Values estimated by a neural network for real and hypothetical materials.

We ran ML-r²SCAN+rVV10 on the (010) surface of KBiZnTe3 (Cmcm) and found that its ionization potential (IP) is 3.60 eV.
When Ca2NbMoO6 (P21/c) is calculated with ML-r²SCAN+U and HSE06, the high-frequency dielectric constant ε∞ is 5.34.